Estimates for ideal, clean interfaces

| Formula | Method | Remark | Result |
|---|---|---|---|
| cubic NbN (100)/hexagonal CrSb (10-10) | ML-predicted r2SCAN+rVV10 | - | work of interfacial separation 0.9 J/m² |
| orthorhombic ThSe2 (101)/monoclinic As2S3 (010) | ML-predicted r2SCAN+rVV10 | - | work of interfacial separation 0.3 J/m² |
| TaN (10-10) (P-62m)/cubic K2S (111) | ML-predicted r2SCAN+rVV10 | this method failed a lab check: work of separation | work of interfacial separation 1 J/m² |
| tetragonal Mo5Si3 (100)/cubic CaTe (100) | ML-predicted r2SCAN+rVV10 | this method failed a lab check: work of separation | work of interfacial separation 1.5 J/m² |
| rhombohedral Bi4Se3 (0001)/SiO2 (110) (I-42d) | ML-predicted r2SCAN+rVV10 | this method failed a lab check: work of separation | work of interfacial separation 0.7 J/m² |
| cubic SrTl (110)/tetragonal TbPO4 (110) | ML-predicted r2SCAN+rVV10 | this method failed a lab check: work of separation | work of interfacial separation 0.9 J/m² |
| cubic Au (110)/hexagonal CaIn2P2 (10-10) | ML-predicted r2SCAN+rVV10 | this method failed a lab check: work of separation | work of interfacial separation 1.3 J/m² |
| hexagonal Pt2Si3 (0001)/tetragonal VNi3 (101) | ML-predicted r2SCAN+rVV10 | - | work of interfacial separation 4.3 J/m² |
| tetragonal HfO2 (001)/monoclinic Sb2AsS2 (20-1) | ML-predicted r2SCAN+rVV10 | - | work of interfacial separation 0.4 J/m² |
| P63mc BeO(11-20) on P-421m BaS3(100) | ML-predicted r2SCAN+rVV10 | - | work of interfacial separation 0.3 J/m² |
| tetragonal Pt2Si (101)/monoclinic Cu6Sn5 (100) | ML-predicted r2SCAN+rVV10 | - | work of interfacial separation 2.1 J/m² |
| Pm-3n Nb3Ge(110) on Im-3m Li(110) | ML-predicted r2SCAN+rVV10 | - | work of interfacial separation 2 J/m² |
| Pmmn Cu3Al(100) on P63/mmc Be(10-11) | ML-predicted r2SCAN+rVV10 | - | work of interfacial separation 3.1 J/m² |
| Cu (001)/FeB-structured TiSi (210) interface | ML-predicted r2SCAN+rVV10 | this method has passed no lab check, and failed one on pairs that react | work of separation (WoS) 3.2 J/m² |
| cubic Ti3AlN (110)/tetragonal Ta5Si3 (110) | ML-predicted r2SCAN+rVV10 | - | work of interfacial separation 4.3 J/m² |
| P6/mmm MgB2(10-10) on Fm-3m TiC(100) | ML-predicted r2SCAN+rVV10 | - | work of interfacial separation 4.5 J/m² |
| P63/mmc Ti(10-10) on R-3m Ca2PI(0001) | ML-predicted r2SCAN+rVV10 | this method failed a lab check: work of separation | work of interfacial separation 0.7 J/m² |
| tetragonal Hf3Ge2 (110)/orthorhombic Sr3GeO (100) | ML-predicted r2SCAN+rVV10 | this method failed a lab check: work of separation | work of interfacial separation 1.6 J/m² |
| hexagonal WC (10-10)/tetragonal MnPd (101) | ML-predicted r2SCAN+rVV10 | - | work of interfacial separation 3.2 J/m² |
| I4/m Hf5Te4(110) on P4/mmm TiAl(101) | ML-predicted r2SCAN+rVV10 | - | work of interfacial separation 1.9 J/m² |
| cubic YbHg (100)/hexagonal Ti2GaC (0001) | ML-predicted r2SCAN+rVV10 | - | work of interfacial separation 3.1 J/m² |
| cubic Pd3Sn (100)/orthorhombic AuSn4 (010) | ML-predicted r2SCAN+rVV10 | - | work of interfacial separation 2.8 J/m² |
| hexagonal Mg (0001)/cubic Ti2C (111) | ML-predicted r2SCAN+rVV10 | - | work of interfacial separation 3 J/m² |
| orthorhombic ScGe (001)/hexagonal Mg (10-10) | ML-predicted r2SCAN+rVV10 | - | work of interfacial separation 1.5 J/m² |
| cubic Nb3Pt (111)/rhombohedral Sb2Te2Se (0001) | ML-predicted r2SCAN+rVV10 | this method failed a lab check: work of separation | work of interfacial separation 2.8 J/m² |
| cubic YPt2 (110)/hexagonal GaN (10-10) | ML-predicted r2SCAN+rVV10 | this method failed a lab check: work of separation | work of interfacial separation 2.4 J/m² |
| cubic Nb (100)/cubic Pd (110) | ML-predicted r2SCAN+rVV10 | - | work of interfacial separation 4.9 J/m² |
| P-4m2 InGaSb2(100) [zincblende (110)] on F-43m Li2AgSb(110) | ML-predicted r2SCAN+rVV10 | - | work of interfacial separation 1.2 J/m² |
| P6/mmm NdGa2(0001) on I4/mcm Cr5B3(112) | ML-predicted r2SCAN+rVV10 | - | work of interfacial separation 3.8 J/m² |
| tetragonal LaCuOSe (100)/rhombohedral RbErS2 (10-14) | ML-predicted r2SCAN+rVV10 | - | work of interfacial separation 1 J/m² |
| orthorhombic Pd2B (101)/hexagonal Pt2Ge (11-21) | ML-predicted r2SCAN+rVV10 | - | work of interfacial separation 2.9 J/m² |
| orthorhombic MoP2 (010)/hexagonal Ti3SiC2 (0001) | ML-predicted r2SCAN+rVV10 | - | work of interfacial separation 3.8 J/m² |